Estimates, from a fitted model

Columns: ML-estimated band-gap energy [eV]; ML-estimated highest phonon frequency [cm⁻¹]
Li3V2HSe11: 1.2 783
Ba3FeSe4Cl (Pnma): 1.3 276
gadolinium bismuth oxide (Gd1.84Bi0.16O3): 4.7 623
CdSb6Se10: 0.9 218
Cd3AsSe4Br (P63mc): 2.2 262
AgP3W2O13 (P21/c, no. 14): 2.1 1253
Cu3HfMn3S22Se7: 1.7 475
SnSe0.67S0.3I0.027F0.003: 0.9 247
BaZnSiS4: 4.3 567
B0.03Sr0.97CuSeF (P4/nmm, no. 129): 2.8 361
CuBiP2S6: 1.5 543
EuK0.0475Rb0.9025SeF: 2.2 235
Pb1.8Sn1.2O4: 2.8 665
C5.4Si0.6O5N4Cl2: 5.5 2547
NaInSe1.6S0.4: 2.6 258
InH2N2Se3: 2.1 2393